Estimates, from a fitted model

compound | ML-estimated lattice constant c [Å]
P4_22_12 Rb2MoF6: 6.97
P4/mbm Ta2MnB2: 3.068
P4/mbm Dy2SiNi2: 4.030
P6_3mc Hg3PS4Br: 9.38
R-3 Cs3Ir2O6: 11.49
P4/mbm BaCe1.84Nd0.16PdO5: 6.21
P63/mmc NdZnSn: 8.76
I4/mmm TmB2Mg2: 9.57
I4/mmm Ce3Ni2Ga2N3: 14.25
R-3m Pb2Pd3S2: 13.98
P-3c1 K2O9SnTi3: 10.96
P-62m NiAsRu: 3.472
R-3 Li2Sn(HS)6: 10.64
P6_3/mmc TiGe: 7.14
R-3 Ce2CrCuO6: 12.88
P-31c LiGaP2Se6: 14.20
P6_3cm Ba3La3TmO9: 17.96
P-3m1 Na2Zn3Sb4Ge: 9.69
P42/mnm Na3F7Ru: 7.33
P63/mmc SrSnO: 10.61
P6_3/mmc Mn0.4Co0.6FeGe: 5.15
P4/nmm BaCuLa2: 12.93
R-3 Ba7GeB6O18: 13.37
P4/nmm MoSiP: 7.18
R-3c KSr3TiO6: 14.48
R-3m BS14: 11.14
P63/mmc K3Cr2Br9: 13.83
P-3m1 MgCeAgAs2: 7.02
R-3m Li8In3: 17.92
R-3c EuMn3Ge7: 8.55
P-3m1 TbAgCdP2: 7.08
I4/mmm EuSb2Rh2: 11.90